Estimates, from a fitted model

Columns: ML-estimated band gap [eV]; ML-estimated shear modulus [GPa]
Fe2INd2O9 2.1 54
Rb2NaVI6 1.7 5.9
Cd2Os1.27Sb0.73O7 0.71 65
K3La0.99Gd0.01P2O8 7.6 29.6
La0.2Y0.8H3 2.4 49.9
NaO4PrSn 4.3 58
Bi3Rh6S21Tl3Tm2 0.78 31.9
O6SbSmSr2 4.0 69